Surrogate-model predictions

With ML-HSE06, we obtain for one Mg atom in place of a host Zn atom as a nearest neighbour of the B-on-Zn substitution in cubic ZnS a binding energy of the pair in charge state +1 of 0.13 eV.